Surrogate-model predictions

crystal; space group; system; functional; result
HfO2; Pca21; Be on Hf's site next to Zr on Hf's site; ML-HSE06; binding energy E_b ((Be_Hf–Zr_Hf)^{2-} from Be_Hf^{2-} + Zr_Hf^{0}, isolated defects minus complex) 0.12 eV
carborundum; No. 186; I_i diffusion, 4H, 1- charge state; surrogate HSE06; migration barrier 1.3 eV